Machine-learning estimates:

We ran ML-r²SCAN on La3Y2Mg55In5 (Pmm2) and found that its unscreened plasma frequency is 2.90 eV.
When tetragonal MoB(001) on top of GaSe(0001) (P-6m2) is calculated with ML-r²SCAN+rVV10 (remark: this method failed a lab check), the separation work is 0.57 J m-2.
We ran ML-HSE06 on Ba5Mg2Be3O10 (No. 4) and found that its estimated energy gap is 5.15 eV.
When ordered Cs0.5RbLi1.5P (No. 166) is calculated with ML-r²SCAN+rVV10, the CBM effective mass is 0.28 mₑ.
We ran an ML model of a dielectric-dependent hybrid with spin–orbit coupling on KTa0.5Sb0.5O3/SrSnO3 on NdGaO3(001) (remark: this method failed a lab check) and found that its electron barrier from KTa0.5Sb0.5O3 into SrSnO3 is -0.76 eV.
When ScFeCr2O6 (No. 146) is calculated with ML-r²SCAN+U (remark: without LO-TO splitting), the maximum zone-center phonon frequency (no LO-TO splitting) is 670 1/cm.
We ran ML-r²SCAN on Sr3Zn2GaPd2Pb2 (No. 12) and found that its heat of formation is -0.56 eV/atom.
When I4/mmm ZrAl3(001) on P-3m1 CaMg2Sb2(0001) is calculated with ML-r²SCAN+rVV10 with HSE06 band edges (remark: this method failed a lab check), the n-type Schottky barrier is 0.57 eV.
When the (110) surface of MoC (F-43m) is calculated with ML-RPBE, the E_ads(C) from RPBE is 1.85 eV.
We ran ML-r²SCAN+rVV10 on BaAlIn7Cu16Sn7S32 (No. 123) and found that its heat of formation is -0.55 eV/atom.
We ran ML-HSE06 with spin–orbit coupling on the AlAsSb (Sb content 75%)/In0.125Al0.875As0.5Sb0.5 heterojunction, coherently strained to (001)-oriented InP (remark: this method failed a lab check) and found that its hole barrier from AlAs0.25Sb0.75 into In0.125Al0.875As0.5Sb0.5 is 0.20 eV.
We ran ML-r²SCAN on Rh2PtBi4 (R-3) and found that its unscreened plasma frequency is 3.38 eV.
When neutral Vac_O in NH4ReO4 (No. 88) (O-rich) is calculated with ML-r²SCAN+rVV10, the E_form is 3.53 eV.
We ran an ML model of a dielectric-dependent hybrid with spin–orbit coupling on the Sr0.5Pb0.5Zr0.25Ti0.75O3/KNbO3 heterojunction, coherently strained to (001)-oriented LaAl0.25Sc0.75O3 (remark: this method failed a lab check) and found that its hole barrier from Sr0.5Pb0.5Zr0.25Ti0.75O3 into KNbO3 is 0.75 eV.
When Cu_O in CaFe2O4-type CaCo2O4 is calculated with ML-r²SCAN with HSE06 band edges (remark: further charges may be stable), the trap level Et − Ev (−1/0) is 2.57 eV.
When C16H12Cl3NO4 (No. 1) is calculated with ML-r²SCAN+rVV10, the modulus of rigidity (G) is 5.4 GPa.